{"compound": "Y7MoNi8Bi8", "space_group": "F-43m, No. 216", "method": "ML-r2SCAN", "reflectance at 650 nm [%]": 47.3}
{"compound": "YCu3Mg2", "space_group": "Cmcm", "method": "ML-r2SCAN", "reflectance at 650 nm [%]": 73.6}
{"compound": "Sc2SbFe3", "space_group": "P63/mmc", "method": "ML-r2SCAN", "reflectance at 650 nm [%]": 54.6}
{"compound": "Y9Mg9Fe3Co4Si10", "space_group": "Pmm2", "method": "ML-r2SCAN", "reflectance at 650 nm [%]": 50.9}
{"compound": "Ag2HgSnSe4", "space_group": "I-42m", "method": "ML-r²SCAN+rVV10", "reflectance at 650 nm [%]": 27.3}
{"compound": "Zr2TiMn2Mo", "space_group": "I-42m, No. 121", "method": "ML-r2SCAN", "reflectance at 650 nm [%]": 59.4}
{"compound": "EuMgAgW4AuN2", "space_group": "P4/mmm, No. 123", "method": "ML-r2SCAN", "reflectance at 650 nm [%]": 51.5}
{"compound": "NbVIrPt", "space_group": "Pmmm, No. 47", "method": "ML-r2SCAN", "reflectance at 650 nm [%]": 59.0}
{"compound": "GePtAl2", "space_group": "P4/mmm, No. 123", "method": "ML-r2SCAN", "reflectance at 650 nm [%]": 66.6}
{"compound": "Zr4AlZnSi", "space_group": "Pm", "method": "ML-r2SCAN", "reflectance at 650 nm [%]": 47.9}
{"compound": "Ba2AgAl4Sn3", "space_group": "P-4m2, No. 115", "method": "ML-r2SCAN", "reflectance at 650 nm [%]": 56.7}
{"compound": "La2Ag4SiZn3", "space_group": "P-4m2, No. 115", "method": "ML-r2SCAN", "reflectance at 650 nm [%]": 64.1}
{"compound": "VW4Sc", "space_group": "P4/mmm", "method": "ML-r2SCAN", "reflectance at 650 nm [%]": 57.8}
{"compound": "Ti4V2NiPd", "space_group": "Pmmm, No. 47", "method": "ML-r2SCAN", "reflectance at 650 nm [%]": 58.4}
{"compound": "ordered Si0.75Ge2.25AgRu2", "space_group": "Pmn21, No. 31", "method": "ML-r2SCAN", "reflectance at 650 nm [%]": 47.0}
{"compound": "La4InTiS2", "space_group": "P2/m, No. 10", "method": "ML-r²SCAN+rVV10", "reflectance at 650 nm [%]": 50.2}